| compound | method | remark | result |
|---|---|---|---|
| non-crystalline germanium oxynitride (GeO1.217N0.522) | ML-r²SCAN+rVV10 | a learned potential made the glass | Young's modulus E 76 GPa |
| non-crystalline Si0.75Zn0.25O1.75 | ML-r²SCAN+rVV10 | a learned potential made the glass | density 2.73 g/cm3 |